Estimated by a model fitted to DFT

[ML-predicted r2SCAN+rVV10] cubic Fe4N(100)/hexagonal Zr(10-11) stack: work of separation = 4.01 J m⁻²
[ML-predicted r2SCAN+rVV10] cubic SrTiO3(100)/cubic RuS2(100) stack: work of separation = 0.93 J m⁻²
[ML-predicted r2SCAN+rVV10] trigonal TiTe2(0001)/hexagonal Mg(0001) stack: work of separation = 0.75 J m⁻²
[ML-predicted r2SCAN+rVV10] hexagonal Be(0001)/cubic LaB6(111) stack: work of separation = 2.33 J m⁻²
[ML-predicted r2SCAN+rVV10] cubic YPd3(110)/tetragonal V3S(110) stack: work of separation = 3.07 J m⁻²
[ML-predicted r2SCAN+rVV10] cubic Co2FeAl(111)/cubic V3Sn(111) stack: work of separation = 5.62 J m⁻²
[ML-predicted r2SCAN+rVV10] orthorhombic CrB(010)/tetragonal Co2B(110) stack: work of separation = 5.55 J m⁻²
[ML-predicted r2SCAN+rVV10] hexagonal TaS2(0001)/trigonal Ge3N4(10-10) stack (remark: this method failed a lab check: work of separation): work of separation = 0.65 J m⁻²
[ML-predicted r2SCAN+rVV10] Cmcm CrB(010) on Pbcn Rh2O3(001) (remark: this method failed a lab check: work of separation): work of separation = 4.3 J m⁻²
[ML-predicted r2SCAN+rVV10] Pnma TiSi(110) on P-3m1 Tm2O2S(0001) (remark: this method failed a lab check: work of separation): work of separation = 1.47 J m⁻²
[ML-predicted r2SCAN+rVV10] hexagonal CuS(0001)/orthorhombic Cu2HgSiS4(010) stack (remark: this method failed a lab check: work of separation): work of separation = 0.84 J m⁻²
[ML-predicted r2SCAN+rVV10] trigonal Nd2O2S(0001)/rhombohedral KErTe2(10-11) stack: work of separation = 0.39 J m⁻²